{"formula": "Ca2I6Sn (10-12) surface", "sg": "P-31m", "xc": "ML-r2SCAN+rVV10", "surface energy [J/m²]": 0.21}
{"formula": "AuCdCuS4Si", "sg": "Pc", "case": "neutral S vacancy, S-rich", "xc": "ML-r2SCAN meta-GGA", "formation energy [eV]": 2.16}
{"formula": "Sr0.5Ca0.5SnO3/SrZr0.5Ge0.5O3, strained to KTaO3 (001)", "xc": "an ML model of a dielectric-dependent hybrid with spin–orbit coupling", "remark": "this method failed a lab check", "hole barrier from the first layer into the second [eV]": -0.39}
{"formula": "barium disilicate (100) with a zinc gallate (111) overlayer", "xc": "ML-r2SCAN+rVV10", "remark": "this method failed a lab check", "work of separation [J/m²]": 1.90}
{"formula": "CsHfIr2 (111) surface", "sg": "P4/mmm", "xc": "ML-r2SCAN+rVV10", "work function [eV]": 2.70}
{"formula": "Ca3LaSb3", "sg": "P213", "xc": "ML-r2SCAN and r2SCAN+rVV10", "static dielectric constant": 22.9}
{"formula": "NbSeTe (130) surface", "sg": "Pnnm", "xc": "ML-r2SCAN meta-GGA", "work function [eV]": 5.25}
{"formula": "HK2", "sg": "P-3m1", "xc": "ML-r2SCAN meta-GGA", "phonon-limited resistivity at 300 K [μΩ cm]": 10.1}
{"formula": "Se0.73Sb0.27 glass", "xc": "an ML model of a learned potential", "density [g/cm³]": 5.01}
{"formula": "ScAlN2 (010) [wurtzite (10-10)] with a lithium fluoride (100) overlayer", "xc": "ML-r2SCAN+rVV10", "remark": "this method failed a lab check", "work of separation [J/m²]": 0.92}
{"formula": "monolayer zirconium disulfide supported on molybdenum (100)", "xc": "ML-r2SCAN+rVV10", "unrelaxed work of separation [J/m²]": 3.11}
{"formula": "GeZn2Zr", "sg": "P41", "xc": "ML-r2SCAN meta-GGA", "estimated band gap [eV]": 0.00}